Approximate values from a learned model for possibly hypothetical materials (not calculations).

Calculations on Pd2Cd3 in P4132 with ML-r²SCAN+rVV10 yield a bulk modulus B of 114 GPa.
With ML-r²SCAN+rVV10, we obtain for Cr(110) on CoSi(110) (FeSi structure) (remark: this method failed a lab check) a reversible work per unit area to separate the interface into two free surfaces of 3.96 J/m2.
With ML-DFT-r2SCAN, we obtain for the a-HfO2–Re3Hf interface (remark: a learned potential made the glass) an ideal work of separation with unrelaxed surfaces of 3.49 J/m2.
Calculations on an In0.8125Al0.1875As0.8125P0.1875/InAs0.25P0.4375Sb0.3125 heterostructure, coherently strained to (001)-oriented GaSb with ML-HSE06 with spin–orbit coupling (remark: this method failed a lab check) yield a CBM of InAs0.25P0.4375Sb0.3125 relative to In0.8125Al0.1875As0.8125P0.1875 of -0.02 eV.
With ML-DFT-r2SCAN, we obtain for Gd2O7Te2 in #227 a me* of 0.79 m0.
With ML-DFT-r2SCAN, we obtain for a dilute solid solution of titanium in niobium metal in #229 a dissolution energy from the elemental solute of 0.20 eV.
With ML-r²SCAN+rVV10, we obtain for single-layer HfS2/As (01-12) a work of separation without relaxation of 0.34 J/m2.
With ML-DFT-r2SCAN, we obtain for BiMo3 in #225 a modulus of rigidity (G) of 60 GPa.
With ML-r²SCAN+rVV10, we obtain for the (10-12) surface of ZrO in P63/mmc a vacuum work function of 3.43 eV.
Calculations on Ge8La6S13Se3Te12 in #47 (temperature: 300 K) with ML-r²SCAN+rVV10 yield a phonon thermal conductivity of the isotopically pure crystal of 1.11 W/m-K.
Calculations on LaO6PtSr2 in #14 with ML-DFT-PBEsol yield a modulus of rigidity (G) of 43.1 GPa.
Calculations on CaCoGe2Ru in #119 with ML-DFT-r2SCAN yield a Drude plasma frequency of 3.25 eV.
Calculations on a Ni atom occupying a Sc lattice site in Ga3N4Sc in #8 with ML-DFT-HSE06 (remark: further charges may be stable) yield an E(0/+) - E_VBM of 0.21 eV.
Calculations on C12H8O4Pb in #14 with ML-DFT-HSE06 yield an estimated energy band gap of 3.72 eV.
With ML-DFT-r2SCAN, we obtain for a (1 0 1) slab of CEr8Ge8Na2Ru4 in #6 a vacuum work function of 3.31 eV.
With ML-r²SCAN with HSE06 band edges, we obtain for Ag3Sb on Si(111), with segregated Ga (remark: this method failed a lab check) an electron Schottky barrier of 0.72 eV.
Calculations on the (1-10) surface of Cs2CdCr2O8·2H2O in P-1 (from the bulk band edges) with ML-DFT-r2SCAN yield an ionization potential (IP) of 6.60 eV.
Calculations on the a-ZrO2–CuPt interface with ML-DFT-r2SCAN (remark: a learned potential made the glass) yield an ideal work of separation with unrelaxed surfaces of 1.57 J/m2.
With ML-DFT-r2SCAN, we obtain for V6CS2 in C2/m a ΔHf of -0.69 eV atom⁻¹.
With ML-r²SCAN+rVV10, we obtain for bilayer Ta3SeCl7 (remark: this method failed a lab check) an energy per unit area required to separate the layers of 0.245 J/m2.
Calculations on an InxGa1−xAs (x = 0.625)/Al0.5Ga0.5As0.4375Sb0.5625 heterostructure, coherently strained to (001)-oriented InP with ML-HSE06 with spin–orbit coupling (remark: this method failed a lab check) yield a CBM of Al0.5Ga0.5As0.4375Sb0.5625 relative to In0.625Ga0.375As of 1.08 eV.
With ML-DFT-r2SCAN, we obtain for PtSi4 in #53 a bulk modulus B of 124 GPa.
Calculations on a (1 0 3) slab of CoIrMnOsVZn in #129 with an ML model of the study of adsorption in HSE06+D4 (starting from r²SCAN's structures) yield a HSE06-D4 adsorption energy of OH of -1.42 eV.
Calculations on a Mg (0001) coating on SrMoO4 (001) with ML-r²SCAN+rVV10 with HSE06 band edges yield an electron Schottky barrier of 0.48 eV.